rhombohedral Ta6V (space group R-3, No. 148)
functional: ML-DFT (r2SCAN)
interband ε2 (1.5 eV): 18.2

monoclinic MgCd3In2Ag2Se4S4 (space group Cm, No. 8)
functional: ML-r2SCAN+rVV10 and r2SCAN
largest clamped film e31f: 0.39 C/m²